Surrogate-model predictions

Within ML-HSE, a substitutional silver impurity at the copper site complexed with a substitutional tin impurity at the copper site in cuprite Cu2O (remark: shallow levels aren't counted) is found to have a (+/0) defect level above the top of the valence band of 1.54 eV.
Within ML-predicted HSE, substitutional gold complexed with substitutional palladium in Si (remark: shallow levels aren't counted) is found to have a (+/0) defect level above the top of the valence band of 0.33 eV.
A substitutional indium impurity at the boron site complexed with a substitutional sulfur impurity at the nitrogen site in h-BN (P63/mmc) was studied in ML-predicted HSE (remark: shallow levels aren't counted), where its acceptor ionization energy (0/-) equals 3.8 eV.
O on Ga's site next to Ti on Ga's site in β-Ga2O3 (C2/m) was studied in ML-predicted HSE (remark: shallow levels aren't counted), where its (+/0) defect level above the top of the valence band equals 2.41 eV.